Properties predicted by machine learning for possibly hypothetical materials (not calculations):

Calculations on the interface of LaYO3 with Ba0.5Sr0.5Zr0.75Sn0.25O3, pseudomorphic on La0.5Bi0.5In0.5Y0.5O3(001) with an ML model of a dielectric-dependent hybrid+SOC (remark: this method failed a lab check) yield a conduction band discontinuity ΔE_c (positive if higher in the second layer) of -1.46 eV.
With an ML model of a dielectric-dependent hybrid+SOC, we obtain for the interface of SrSnxTi1−xO3 (x = 0.5) with BaxPb1−xSnO3 (x = 0.5), pseudomorphic on BaSn0.5Ge0.5O3(001) (remark: this method failed a lab check) a conduction band discontinuity ΔE_c (positive if higher in the second layer) of -1.66 eV.
With an ML model of a dielectric-dependent hybrid+SOC, we obtain for the interface of β-Ga2O3 with β-AlxIn1−xGaO3 (x = 0.5), pseudomorphic on β-AlIn0.5Ga0.5O3(−201) (remark: this method failed a lab check) a conduction band discontinuity ΔE_c (positive if higher in the second layer) of 0.22 eV.
With an ML model of a dielectric-dependent hybrid+SOC, we obtain for the interface of β-Al1.25In0.25Ga0.5O3 with β-(AlxGa1−x)2O3 (x = 0.625), pseudomorphic on β-Al0.25Ga1.75O3(010) (remark: this method failed a lab check) a conduction band discontinuity ΔE_c (positive if higher in the second layer) of 0.57 eV.
With an ML model of a dielectric-dependent hybrid+SOC, we obtain for BaTiO3/PbTiO3 on Sr0.5Pb0.5Zr0.25Ge0.75O3(001) (remark: this method failed a lab check) a conduction band discontinuity ΔE_c (positive if higher in the second layer) of 0.09 eV.
Calculations on the interface of β-AlInxGa1−xO3 (x = 0.25) with β-Ga2O3, pseudomorphic on β-Al0.25In0.25Ga1.5O3(010) with an ML model of a dielectric-dependent hybrid+SOC (remark: this method failed a lab check) yield a conduction band discontinuity ΔE_c (positive if higher in the second layer) of -0.62 eV.
Calculations on YScO3/AgTaO3 on LSAT(001) with an ML model of a dielectric-dependent hybrid+SOC (remark: this method failed a lab check) yield a conduction band discontinuity ΔE_c (positive if higher in the second layer) of -2.97 eV.
With an ML model of a dielectric-dependent hybrid+SOC, we obtain for Sr0.5Pb0.5TiO3/PbTiO3 on La0.5Bi0.5Al0.5Sc0.5O3(001) (remark: this method failed a lab check) a conduction band discontinuity ΔE_c (positive if higher in the second layer) of -0.07 eV.
With an ML model of a dielectric-dependent hybrid+SOC, we obtain for the interface of Sr0.5Pb0.5Zr0.75Hf0.25O3 with BaSnxGe1−xO3 (x = 0.5), pseudomorphic on NaNbO3(001) (remark: this method failed a lab check) a conduction band discontinuity ΔE_c (positive if higher in the second layer) of -2.87 eV.
With an ML model of a dielectric-dependent hybrid+SOC, we obtain for the interface of β-Ga2O3 with β-(AlxIn1−x)2O3 (x = 0.75), pseudomorphic on β-AlIn0.25Ga0.75O3(001) (remark: this method failed a lab check) a conduction band discontinuity ΔE_c (positive if higher in the second layer) of 0.79 eV.
Calculations on the interface of β-(InxGa1−x)2O3 (x = 0.25) with β-Al1.25In0.5Ga0.25O3, pseudomorphic on β-In0.5Ga1.5O3(010) with an ML model of a dielectric-dependent hybrid+SOC (remark: this method failed a lab check) yield a conduction band discontinuity ΔE_c (positive if higher in the second layer) of 0.83 eV.
Calculations on AgNbO3/LaAl0.5Sc0.5O3 on Ba0.5Pb0.5Zr0.5Ge0.5O3(001) with an ML model of a dielectric-dependent hybrid+SOC (remark: this method failed a lab check) yield a conduction band discontinuity ΔE_c (positive if higher in the second layer) of 3.15 eV.
With an ML model of a dielectric-dependent hybrid+SOC, we obtain for the interface of β-Al1.25In0.25Ga0.5O3 with β-AlInxGa1−xO3 (x = 0.25), pseudomorphic on β-Al1.25Ga0.75O3(−201) (remark: this method failed a lab check) a conduction band discontinuity ΔE_c (positive if higher in the second layer) of -0.14 eV.
Calculations on β-AlGaO3/β-Al1.5Ga0.5O3 on β-Al1.5In0.25Ga0.25O3(010) with an ML model of a dielectric-dependent hybrid+SOC (remark: this method failed a lab check) yield a conduction band discontinuity ΔE_c (positive if higher in the second layer) of 0.40 eV.
Calculations on the interface of β-(AlxIn1−x)2O3 (x = 0.75) with β-(AlxGa1−x)2O3 (x = 0.375), pseudomorphic on β-Al0.25Ga1.75O3(010) with an ML model of a dielectric-dependent hybrid+SOC (remark: this method failed a lab check) yield a conduction band discontinuity ΔE_c (positive if higher in the second layer) of 0.01 eV.
With an ML model of a dielectric-dependent hybrid+SOC, we obtain for the interface of La0.5Y0.5Al0.75In0.25O3 with CaZrxTi1−xO3 (x = 0.5), pseudomorphic on SrTiO3(001) (remark: this method failed a lab check) a conduction band discontinuity ΔE_c (positive if higher in the second layer) of -2.07 eV.
Calculations on the interface of PbTiO3 with BaxSr1−xTiO3 (x = 0.5), pseudomorphic on Sr0.5Pb0.5Sn0.5Ti0.5O3(001) with an ML model of a dielectric-dependent hybrid+SOC (remark: this method failed a lab check) yield a conduction band discontinuity ΔE_c (positive if higher in the second layer) of 0.04 eV.
With an ML model of a dielectric-dependent hybrid+SOC, we obtain for the interface of SrSnxTi1−xO3 (x = 0.5) with PbSnxTi1−xO3 (x = 0.25), pseudomorphic on NaTaO3(001) (remark: this method failed a lab check) a conduction band discontinuity ΔE_c (positive if higher in the second layer) of -1.46 eV.
Calculations on the interface of NaTaxNb1−xO3 (x = 0.5) with BiAlO3, pseudomorphic on AgTaO3(001) with an ML model of a dielectric-dependent hybrid+SOC (remark: this method failed a lab check) yield a conduction band discontinuity ΔE_c (positive if higher in the second layer) of -0.35 eV.
With an ML model of a dielectric-dependent hybrid+SOC, we obtain for Ba0.5Ca0.5HfO3/KTa0.5Sb0.5O3 on LaScO3(001) (remark: this method failed a lab check) a conduction band discontinuity ΔE_c (positive if higher in the second layer) of -1.37 eV.
With an ML model of a dielectric-dependent hybrid+SOC, we obtain for the interface of PbTiO3 with CaxPb1−xZrO3 (x = 0.5), pseudomorphic on BaSnO3(001) (remark: this method failed a lab check) a conduction band discontinuity ΔE_c (positive if higher in the second layer) of 2.02 eV.
With an ML model of a dielectric-dependent hybrid+SOC, we obtain for the interface of β-(AlxGa1−x)2O3 (x = 0.625) with β-Ga2O3, pseudomorphic on β-LuScO3(010) (remark: this method failed a lab check) a conduction band discontinuity ΔE_c (positive if higher in the second layer) of -1.29 eV.
With an ML model of a dielectric-dependent hybrid+SOC, we obtain for the interface of SrxPb1−xHfO3 (x = 0.5) with NaNbxSb1−xO3 (x = 0.5), pseudomorphic on NdScO3(001) (remark: this method failed a lab check) a conduction band discontinuity ΔE_c (positive if higher in the second layer) of -1.05 eV.
Calculations on the interface of BaxPb1−xZrO3 (x = 0.5) with Ba0.5Sr0.5Hf0.75Sn0.25O3, pseudomorphic on KNb0.75Sb0.25O3(001) with an ML model of a dielectric-dependent hybrid+SOC (remark: this method failed a lab check) yield a conduction band discontinuity ΔE_c (positive if higher in the second layer) of 1.39 eV.